Surrogate-model predictions

crystal, method, remark, work of separation [J m⁻²]
Fm-3m ThSe(100) on Fm-3m TbTe(100), surrogate r2SCAN+rVV10, -, 1.24
Ta2Se3(10-1)/t-HfO2(100) interface, surrogate r2SCAN+rVV10, this method failed a lab check: work of separation, 0.85
BaAg5(0001)/PtSe2(0001) interface, surrogate r2SCAN+rVV10, -, 0.97
HfSe2(0001)/CaPtO3(010) interface, surrogate r2SCAN+rVV10, -, 0.96
Cu3Ge(100)/NiGe(011) interface, surrogate r2SCAN+rVV10, -, 2.1
P-3m1 TiSe2(0001) on Fm-3m YB12(111), surrogate r2SCAN+rVV10, -, 0.66
Cr3C2(001)/Sr3P2O8(01-12) interface, surrogate r2SCAN+rVV10, this method failed a lab check: work of separation, 1.28
NaErS2(10-14)/K2Se3(010) interface, surrogate r2SCAN+rVV10, -, 0.56
GaSb(100)/LuNiSb(100) interface, surrogate r2SCAN+rVV10, -, 2.21
V(111)/BaNb7O9(001) interface, surrogate r2SCAN+rVV10, -, 2.62
NiAs(10-10)/TaB2(10-11) interface, surrogate r2SCAN+rVV10, -, 1.69
NbSi2(0001)/cubic CuI(111)B interface, surrogate r2SCAN+rVV10, this method failed a lab check: work of separation, 1.25
Cs2PbCl6(111)/InN(0001)A interface, surrogate r2SCAN+rVV10, -, 1.32
NaF(110) (rock salt type)–TiN(001) interface, surrogate r2SCAN+rVV10, this method failed a lab check: a work of adhesion's change between two substrates, 0.72
Nb2GaC(0001)/HfC(100) interface, surrogate r2SCAN+rVV10, -, 3.58
Pm-3m LaSn3(100) on P6/mmm YCu5(10-10), surrogate r2SCAN+rVV10, -, 2.34
Zr(0001) on MoN-ended MoN(11−20) (δ-MoN structure), surrogate r2SCAN+rVV10, "this method has passed no lab check, and failed one on pairs that react", 4.53
monoclinic MoTe2(001)/Mg(10-11) interface, surrogate r2SCAN+rVV10, -, 0.75
Ti(10-10)/Cs2S(001) interface, surrogate r2SCAN+rVV10, this method failed a lab check: work of separation, 1.16
BiFeO3(11-20)/Co3O4(110) interface, surrogate r2SCAN+rVV10, -, 2.31
InBi(001)/Nb2AlC(0001) interface, surrogate r2SCAN+rVV10, -, 2.43
VIr3(100)/ZnO(11-20) interface, surrogate r2SCAN+rVV10, this method failed a lab check: work of separation, 3.21
P63/mmc Zn(0001) on Fm-3m AgBr(100), surrogate r2SCAN+rVV10, this method failed a lab check: work of separation, 0.81
NbPd3(001)/NaYS2(10-11) interface, surrogate r2SCAN+rVV10, this method failed a lab check: work of separation, 1.46
MoGe2(101)/Ac2O3(0001) interface, surrogate r2SCAN+rVV10, this method failed a lab check: work of separation, 1.51
I4/mmm In(001) on R-3m Bi3Se4(0001), surrogate r2SCAN+rVV10, -, 0.37
Fm-3m Rh2P(100) on Pnma Sb2S3(100), surrogate r2SCAN+rVV10, this method failed a lab check: work of separation, 2.57
body-centered cubic W(100)/CoSn(10-10) interface, surrogate r2SCAN+rVV10, -, 4.24
Fm-3m Al(110) on P-6m2 WC(10-10), surrogate r2SCAN+rVV10, -, 3.3
B13C2(0001)/YPd3(111) interface, surrogate r2SCAN+rVV10, -, 3.77
Sr2TiO4(001) (K2NiF4 type)–TiN(001) interface, surrogate r2SCAN+rVV10, this method failed a lab check: a work of adhesion's change between two substrates, 0.93
BaCu2O2(001)/CeO2(110) interface, surrogate r2SCAN+rVV10, -, 1.35